* Sb(0001)–single-layer MoTe2 interface: ML-r²SCAN+rVV10 energy per unit area to separate the interface into unrelaxed slabs 0.3 J/m^2
* Fe(100)–single-layer WSi2N4 interface: ML-r²SCAN+rVV10 energy per unit area to separate the interface into unrelaxed slabs 0.4 J/m^2